{"formula": "TaSe2/ZrNCl monolayer junction", "xc": "ML-r2SCAN+rVV10", "unrelaxed work of adhesion [J m⁻²]": 0.23}
{"formula": "TiS2/MoS2 monolayer junction", "xc": "ML-r2SCAN+rVV10", "unrelaxed work of adhesion [J m⁻²]": 0.28}
{"formula": "TaN(110)/MoSe2 monolayer junction", "xc": "ML-r2SCAN+rVV10", "unrelaxed work of adhesion [J m⁻²]": 1.43}
{"formula": "HfSiS/SnSe monolayer junction", "xc": "ML-r2SCAN+rVV10", "unrelaxed work of adhesion [J m⁻²]": 0.38}
{"formula": "Tl(10-10)/MoTe2 monolayer junction", "xc": "ML-r2SCAN+rVV10", "unrelaxed work of adhesion [J m⁻²]": 0.43}
{"formula": "NbSe2/h-BN monolayer junction", "xc": "ML-r2SCAN+rVV10", "unrelaxed work of adhesion [J m⁻²]": 0.27}
{"formula": "monolayer GaTe on NiSi2(111)", "xc": "ML-r2SCAN+rVV10", "unrelaxed work of adhesion [J m⁻²]": 0.31}
{"formula": "Ru(11-20)/MoS2 monolayer junction", "xc": "ML-r2SCAN+rVV10", "unrelaxed work of adhesion [J m⁻²]": 2.33}
{"formula": "VS2/WSe2 monolayer junction", "xc": "ML-r2SCAN+rVV10", "unrelaxed work of adhesion [J m⁻²]": 0.35}
{"formula": "TiN(110)/Sb2Te3 monolayer junction", "xc": "ML-r2SCAN+rVV10", "unrelaxed work of adhesion [J m⁻²]": 1.62}
{"formula": "Mo(100)/WSe2 monolayer junction", "xc": "ML-r2SCAN+rVV10", "unrelaxed work of adhesion [J m⁻²]": 1.53}
{"formula": "Re(10-10)/MoTe2 monolayer junction", "xc": "ML-r2SCAN+rVV10", "unrelaxed work of adhesion [J m⁻²]": 1.61}
{"formula": "monolayer PtTe2 on PtTe", "xc": "ML-r2SCAN+rVV10", "unrelaxed work of adhesion [J m⁻²]": 0.45}
{"formula": "monolayer MoSi2N4 on Al(110)", "xc": "ML-r2SCAN+rVV10", "unrelaxed work of adhesion [J m⁻²]": 0.28}
{"formula": "Ti(0001)/ZrNCl monolayer junction", "xc": "ML-r2SCAN+rVV10", "unrelaxed work of adhesion [J m⁻²]": 1.57}
{"formula": "Ti2CCl2/MoTe2 monolayer junction", "xc": "ML-r2SCAN+rVV10", "unrelaxed work of adhesion [J m⁻²]": 0.27}